1. La2Pd2W in P4/mbm, (201) surface plane: an ML model of the study of adsorption in HSE06+D4 (starting from r2SCAN's structures) S* adsorption energy ΔE_ads (hybrid DFT, HSE06+D4) -3.33 eV
2. Mn3Al6Zn2GaCu4 in P4/mmm, (113) surface plane: ML-RPBE Ead of H using RPBE -0.19 eV
3. HfCoNi in Amm2, (001) surface plane: ML-RPBE Ead of O using RPBE -1.97 eV
4. Nb4N3 in I4/mmm, (100) surface plane: ML-BEEF-vdW, on RPBE's structures ΔE_CO* (BEEF-vdW) -2.28 eV